Estimates from a network trained on simulations for materials that may not exist

compound & theory & remark & result \\
\hline
β-(Al$_x$Ga$_{1-x}$)$_2$O$_3$ (x = 0.75)/β-Al$_{0.5}$In$_{0.25}$Ga$_{1.25}$O$_3$ heterojunction grown on β-Al$_{1.25}$Ga$_{0.75}$O$_3$(001) & an ML model of a dielectric-dependent hybrid + spin-orbit coupling & this method failed a lab check & barrier height for holes going from β-Al$_{1.5}$Ga$_{0.5}$O$_3$ to β-Al$_{0.5}$In$_{0.25}$Ga$_{1.25}$O$_3$ -0.42 eV \\
amorphous Mo50Zr29P21 oxide & ML-r2SCAN with HSE06's shift & a learned potential made the glass; this method failed a lab check & estimated Tauc gap 4.11 eV \\